Learned estimates of DFT results for materials that may not exist (not first-principles results).

We ran ML-r2SCAN+rVV10 on Ac2H2TeSe (P-3m1, trigonal) and found that its estimated band gap is 2.45 eV.
When 1L WSSe (Se side down) supported on TiS2 is calculated with ML-r2SCAN+rVV10 with HSE06 band edges (remark: this method failed a lab check), the φBn is 2.02 eV.
We ran ML-r2SCAN+rVV10 with HSE06 band edges on Immm Nb3B4(001) on Cc Ga2Se3(010) (remark: this method failed a lab check) and found that its φBn is 0.85 eV.
When an Au(001)/ThO2(111) (fluorite type) stack is calculated with ML-r2SCAN+rVV10 (remark: this method failed a lab check), the work of separation is 0.84 J m⁻².
When Pm-3m YMg(100) on P-43m Cu3NbSe4(100) is calculated with ML-r2SCAN+rVV10 (remark: this method failed a lab check), the work of separation is 2.31 J m⁻².
We ran ML-r²SCAN on Sr2CaPt4Ge3 (P-4m2, tetragonal) and found that its formation energy is -0.86 eV atom⁻¹.
When In0.4375Al0.5625P0.1875Sb0.8125/InAs on InP(001) is calculated with ML-HSE06 + spin-orbit coupling (remark: this method failed a lab check), the conduction band discontinuity ΔEc (positive if higher in the second layer) is -1.07 eV.
We ran ML-r²SCAN on NbVMoRu (P4mm) and found that its bare plasma frequency ωpl is 4.26 eV.
We ran ML-r2SCAN+rVV10 with HSE06 band edges on a Ru(0001)/YF3(001) (β-YF3 type) stack and found that its φBn is 4.31 eV.
When a Li(110)/V(110) stack, lattice match 2 is calculated with ML-r2SCAN+rVV10 (remark: this method failed a lab check), the work of separation is 2.10 J m⁻².
When ThZrBe8N8 (Cmm2, orthorhombic) is calculated with ML-r²SCAN, the electronic contribution to the dielectric constant from r2SCAN is 5.91.
We ran ML-r²SCAN on a (110) slab of Fe5Ga (Pm-3m, cubic) and found that its electron work function is 4.53 eV.
When the PtIn2/3C-SiC(110) metal-semiconductor junction is calculated with ML-r²SCAN, the interfacial energy γ is 2.25 J m⁻².
We ran ML-r2SCAN with HSE06's shift on amorphous As0.35Te0.24S0.41 (remark: a learned potential made the glass; this method failed a lab check) and found that its estimated Eg (Tauc) is 1.18 eV.
We ran ML-r²SCAN on MgBe6Zn2Te7Se2 (P-1) and found that its formation energy is -0.63 eV atom⁻¹.
We ran ML-r²SCAN on CeZnAsN (P4/nmm, tetragonal) and found that its effective hole mass is 0.52 m_e.
We ran ML-HSE on LiNi2F5 (Imma, orthorhombic) and found that its estimated band gap is 5.79 eV.
When Te5PdPt7Rh (P2/m, monoclinic) is calculated with ML-r2SCAN+rVV10, the formation energy is -0.21 eV atom⁻¹.
We ran ML-r2SCAN with HSE06's shift on amorphous Hf0.45Ca0.4Ti0.15O1.6 (remark: a learned potential made the glass; this method failed a lab check) and found that its estimated Eg (Tauc) is 4.62 eV.
When CuAs2Se4 (Fd-3m, cubic) is calculated with ML-HSE, the estimated band gap is 0.00 eV.
We ran ML-HSE on La_Ca in Sr2CaBN3 (P4/mmm, tetragonal) (remark: further charges may be stable) and found that its trap level Et − Ev (+/0) is 1.68 eV.
We ran ML-r²SCAN on amorphous Si0.62Pb0.25Hf0.13O1.75 (remark: a learned potential made the glass) and found that its ε(0) is 8.6.
We ran ML-r2SCAN+rVV10 on a Ba2ZnO3(001)/MgSiAs2(101) stack (remark: this method failed a lab check) and found that its work of separation is 1.21 J m⁻².
We ran ML-r2SCAN+rVV10 on amorphous B52H41Si7 at 1.929 g/cm³ (remark: a learned potential made the glass) and found that its elastic modulus is 147 GPa.
We ran an ML model of a learned potential on amorphous Ge0.42Te0.37S0.21 and found that its mass density is 4.66 g cm⁻³.
We ran ML-r2SCAN+rVV10 with HSE06 band edges on 1L PdS2 supported on Ca2N (remark: this method failed a lab check) and found that its φBn is 0.69 eV.
We ran ML-r²SCAN on Sm(IO3)3·2H2O (P-1) (at 300 K) and found that its κL (isotopically pure) is 1.46 W/m-K.
When a (123) slab of La3Ag4In4 (Immm, orthorhombic) is calculated with an ML model of the study of adsorption in HSE06 (starting from r2SCAN's structures), the HSE06 adsorption energy of H is -0.53 eV.
We ran ML-HSE on FeV2Pd4 (C2/c, monoclinic) and found that its estimated band gap is 0.00 eV.
We ran ML-r2SCAN+rVV10 with HSE06 band edges on Ni(111) on BP(110) (zinc blende structure) and found that its φBn is 1.37 eV.
When CaLaMo2O8 (I-4, tetragonal) is calculated with ML-HSE, the estimated band gap is 1.49 eV.
When Fm-3m BaF2(111) on Pmn21 Ag3AsS4(010) is calculated with ML-r2SCAN+rVV10 with HSE06 band edges, the valence band discontinuity ΔEv (positive if higher in the film) is -3.44 eV.